Estimates, from a fitted model

Columns: ML-estimated energy gap [electronvolts]; ML-estimated coefficient of linear thermal expansion [ppm/°C]
RbNb3Se2O12 is 3.46, 13.0
Sn0.63In0.37Se is 0.87, 16.2
C5Pd0.2Mn0.8Te5 is 1.58, 15.7
AlAs0.3Sb0.7 is 1.63, 4.4
V2Pb4Ir6O21 (space group No. 43) is 0.75, 8.9
SnSe0.93S0.07 is 0.87, 16.3
Zr0.74Ti0.26S3 is 1.58, 12.0
H2O0.82S0.18 is 5.48, 27.9
Al0.99Si0.01P is 2.47, 3.4
LuZnAsO is 1.79, 12.7
In0.89Ga0.11As (space group No. 216) is 0.49, 5.5